Estimates for ideal, clean interfaces

compound & method & remark & ideal work of separation [J/m^2] \\
\hline
hexagonal Pr(0001) deposited on orthorhombic Ca3GeO(121) & ML-r²SCAN+rVV10 & this method failed a lab check: work of separation & 1.05 \\
P63/mmc Nb2GaC(0001) on P-6m2 MoP(10-11) & ML-r²SCAN+rVV10 & - & 4.53 \\
Fd-3m YNi2(111) on Im-3m V(100) & ML-r²SCAN+rVV10 & - & 3.39 \\
rhombohedral TlBiS2(01-12) deposited on orthorhombic YCuS2(100) & ML-r²SCAN+rVV10 & - & 0.62 \\
cubic NiMnSb(100) deposited on cubic InSb(100) & ML-r²SCAN+rVV10 & this method failed a lab check: work of separation & 1.9 \\
cubic MgSe2(110) deposited on rhombohedral RbNdS2(10-14) & ML-r²SCAN+rVV10 & - & 0.55 \\
L12 HfIr3(100) deposited on cubic YH2(110) & ML-r²SCAN+rVV10 & - & 3 \\
Imm2 Cu2SnTe3(101) on I4/mmm TiAl3(101) & ML-r²SCAN+rVV10 & - & 1.83 \\
L10 NbIr(101) deposited on tetragonal W5Si3(101) & ML-r²SCAN+rVV10 & - & 4.65 \\
Pm-3m TaIr3(100) on I4/mmm Y2BiO2(001) & ML-r²SCAN+rVV10 & - & 3.77 \\
Cmce KO(111) on Pnma SrCaGe(001) & ML-r²SCAN+rVV10 & - & 0.93 \\
antiperovskite Ti3InN(100) deposited on hexagonal YGa2(10-11) & ML-r²SCAN+rVV10 & - & 2.42 \\
orthorhombic Cr3C2(001) deposited on tetragonal MoSi2(110) & ML-r²SCAN+rVV10 & - & 4.47 \\
α-CdP2(110) deposited on tetragonal MgSiAs2(100) & ML-r²SCAN+rVV10 & - & 1.3 \\
fcc Ni(110) deposited on rhombohedral KErS2(10-14) & ML-r²SCAN+rVV10 & this method failed a lab check: work of separation & 1.46 \\
C15 ScNi2(100) deposited on B20 PdGa(100) & ML-r²SCAN+rVV10 & - & 3.33 \\
Pnma Ca2Ge(001) on Fm-3m KF(100) & ML-r²SCAN+rVV10 & - & 0.38 \\
cubic LaCd(110) deposited on tetragonal VNi3(101) & ML-r²SCAN+rVV10 & - & 3.52 \\
monoclinic NbTe2(20-1) deposited on hexagonal NbB2(0001) & ML-r²SCAN+rVV10 & - & 2.16 \\
monoclinic Nb2O5(001) deposited on cubic Li2AgSb(110) & ML-r²SCAN+rVV10 & - & 1.51 \\
fcc Pt(100) deposited on tetragonal Ta2Ni(211) & ML-r²SCAN+rVV10 & - & 6.66 \\
CaCu5-type YCo5(0001) deposited on cubic ZrIr3(111) & ML-r²SCAN+rVV10 & - & 4.59 \\
monoclinic MoO2(10-1) deposited on rhombohedral Sb2Te3(0001) & ML-r²SCAN+rVV10 & this method failed a lab check: work of separation & 0.28 \\
fcc Pt(100) deposited on orthorhombic BaPd(010) & ML-r²SCAN+rVV10 & - & 2.54 \\